Machine-learning estimates, not calculations

Within ML-predicted r2SCAN+rVV10, the cubic LaS(100)/tetragonal Ba₄Sb₂O(001) interface (remark: this method failed a lab check: work of separation) is found to have a work of separation of 0.53 J/m².
Within ML-predicted r2SCAN+rVV10, the tetragonal Ta₂Se(001)/trigonal ZrTe₂(0001) interface is found to have a work of separation of 0.41 J/m².